formula & symmetry & system & functional & remark & result \\
\hline
InHg14Bi & F-43m, No. 216 & - & ML-r2SCAN meta-GGA & - & predicted bandgap 0.00 eV \\
Ba2GeSe2S2(10-1) surface & P2_1/m, No. 11 & - & ML-r2SCAN+rVV10 & - & E_vac − E_VBM 4.49 eV \\
VCl3 in bilayer form & - & - & ML-r2SCAN+rVV10 & this method failed a lab check & W_sep 0.199 J/m^2 \\
La10Mg4AlNi & P-4m2 & - & ML-r2SCAN meta-GGA & - & formation energy from the elements -0.11 eV/atom \\
Al0.1875Ga0.8125As0.5625Sb0.4375/In0.125Al0.875As0.25Sb0.75 interface (substrate: InP(001)) & - & - & ML-HSE06+SOC & this method failed a lab check & CBO (In0.125Al0.875As0.25Sb0.75 − Al0.1875Ga0.8125As0.5625Sb0.4375) 0.27 eV \\
CsInI4 & P21/c & - & ML-HSE06 hybrid DFT & - & predicted bandgap 3.29 eV \\
Ga(010) on ZrO2-ended BaZrO3(001) (cubic perovskite structure) & - & - & ML-r2SCAN+rVV10 with HSE06 band edges & - & n-type Schottky barrier 1.49 eV \\
LaNiZn & C2/m & - & ML-r2SCAN meta-GGA & - & modulus of rigidity 23.1 GPa \\
SrInAl & P6_3/mmc, No. 194 & Al/In site exchange, charge: 0 & ML-r2SCAN meta-GGA & - & defect formation energy E_form of a closely spaced antisite pair 0.09 eV \\
ScNiGa2 contact on zinc selenide (110) & - & - & ML-r2SCAN meta-GGA & - & areal energy density of the interface 0.08 J/m^2 \\
amorphous Lu0.6Sn0.4O1.7 in contact with germanium & - & - & ML-r2SCAN with hybrid band edges & a learned potential made the glass; this method failed a lab check & electron barrier height 1.04 eV \\
cadmium selenide/Cd0.625Zn0.375Se interface (substrate: GaAs0.125Sb0.875(110)) & - & - & ML-HSE06+SOC & this method failed a lab check & VBO (CdSe − Zn0.375Cd0.625Se) 0.03 eV \\